β-Al<sub>0.75</sub>In<sub>0.5</sub>Ga<sub>0.75</sub>O<sub>3</sub>/β-Ga<sub>1.5</sub>Al<sub>0.5</sub>O<sub>3</sub> heterojunction grown on β-Al<sub>1.25</sub>In<sub>0.5</sub>Ga<sub>0.25</sub>O<sub>3</sub>(001) / an ML model of a dielectric-dependent hybrid + spin-orbit coupling (remark: this method failed a lab check) / electron barrier from the first layer into the second: 0.29 eV
β-AlGa<sub>0.5</sub>In<sub>0.5</sub>O<sub>3</sub>/β-Ga<sub>0.5</sub>Al<sub>1.5</sub>O<sub>3</sub> heterojunction grown on β-Al<sub>0.5</sub>Ga<sub>1.5</sub>O<sub>3</sub>(010) / an ML model of a dielectric-dependent hybrid + spin-orbit coupling (remark: this method failed a lab check) / electron barrier from the first layer into the second: 1.55 eV
β-Ga<sub>2</sub>O<sub>3</sub>/β-In<sub>0.5</sub>Al<sub>1.5</sub>O<sub>3</sub> heterojunction grown on β-Al<sub>0.75</sub>In<sub>0.25</sub>GaO<sub>3</sub>(001) / an ML model of a dielectric-dependent hybrid + spin-orbit coupling (remark: this method failed a lab check) / electron barrier from the first layer into the second: 0.81 eV
β-Ga2O3/β-Al1.25Ga0.75O3 on β-Al1.25In0.25Ga0.5O3(010) / an ML model of a dielectric-dependent hybrid + spin-orbit coupling (remark: this method failed a lab check) / electron barrier from the first layer into the second: 1.34 eV
β-Al0.25In0.5Ga1.25O3/β-Al1.5In0.5O3 on β-Al0.25In0.25Ga1.5O3(010) / an ML model of a dielectric-dependent hybrid + spin-orbit coupling (remark: this method failed a lab check) / electron barrier from the first layer into the second: 1.10 eV
PbHfO<sub>3</sub>/LaY<sub>0.25</sub>Lu<sub>0.75</sub>O<sub>3</sub> heterojunction grown on NdScO<sub>3</sub>(001) / an ML model of a dielectric-dependent hybrid + spin-orbit coupling (remark: this method failed a lab check) / electron barrier from the first layer into the second: 3.02 eV
PbHfO<sub>3</sub>/SrSnO<sub>3</sub> heterojunction grown on Sr<sub>0.5</sub>Pb<sub>0.5</sub>ZrO<sub>3</sub>(001) / an ML model of a dielectric-dependent hybrid + spin-orbit coupling (remark: this method failed a lab check) / electron barrier from the first layer into the second: -0.75 eV
AgTaO<sub>3</sub>/PbTiO<sub>3</sub> heterojunction grown on KNbO<sub>3</sub>(001) / an ML model of a dielectric-dependent hybrid + spin-orbit coupling (remark: this method failed a lab check) / electron barrier from the first layer into the second: -0.31 eV
Sr<sub>0.5</sub>Ba<sub>0.5</sub>HfO<sub>3</sub>/LaLu<sub>0.25</sub>Sc<sub>0.75</sub>O<sub>3</sub> heterojunction grown on AgTaO<sub>3</sub>(001) / an ML model of a dielectric-dependent hybrid + spin-orbit coupling (remark: this method failed a lab check) / electron barrier from the first layer into the second: 0.94 eV
Ca0.5Pb0.5HfO3/Ba0.5Ca0.5Hf0.5Ti0.5O3 on PbSnO3(001) / an ML model of a dielectric-dependent hybrid + spin-orbit coupling (remark: this method failed a lab check) / electron barrier from the first layer into the second: -1.24 eV
β-In<sub>0.25</sub>Al<sub>0.75</sub>GaO<sub>3</sub>/β-Ga<sub>1.25</sub>Al<sub>0.75</sub>O<sub>3</sub> heterojunction grown on β-Al<sub>1.25</sub>Ga<sub>0.75</sub>O<sub>3</sub>(001) / an ML model of a dielectric-dependent hybrid + spin-orbit coupling (remark: this method failed a lab check) / electron barrier from the first layer into the second: 0.31 eV
Sr<sub>0.5</sub>Ba<sub>0.5</sub>TiO<sub>3</sub>/Ca<sub>0.5</sub>Ba<sub>0.5</sub>TiO<sub>3</sub> heterojunction grown on LSAT(001) / an ML model of a dielectric-dependent hybrid + spin-orbit coupling (remark: this method failed a lab check) / electron barrier from the first layer into the second: 0.00 eV
Pb<sub>0.5</sub>Sr<sub>0.5</sub>SnO<sub>3</sub>/SrTi<sub>0.75</sub>Sn<sub>0.25</sub>O<sub>3</sub> heterojunction grown on SrTiO<sub>3</sub>(001) / an ML model of a dielectric-dependent hybrid + spin-orbit coupling (remark: this method failed a lab check) / electron barrier from the first layer into the second: -0.28 eV
YLuO<sub>3</sub>/SrZrO<sub>3</sub> heterojunction grown on Ba<sub>0.5</sub>Sr<sub>0.5</sub>TiO<sub>3</sub>(001) / an ML model of a dielectric-dependent hybrid + spin-orbit coupling (remark: this method failed a lab check) / electron barrier from the first layer into the second: -1.43 eV
SrSn0.75Ge0.25O3/Ba0.5Sr0.5TiO3 heterojunction, (001) orientation, at the in-plane lattice constant of BiAl0.25Sc0.75O3 / an ML model of a dielectric-dependent hybrid + spin-orbit coupling (remark: this method failed a lab check) / electron barrier from the first layer into the second: -0.04 eV
Ba0.5Ca0.5Hf0.25Sn0.75O3/BaSn0.5Ti0.5O3 on Ba0.5Pb0.5Sn0.5Ti0.5O3(001) / an ML model of a dielectric-dependent hybrid + spin-orbit coupling (remark: this method failed a lab check) / electron barrier from the first layer into the second: 0.15 eV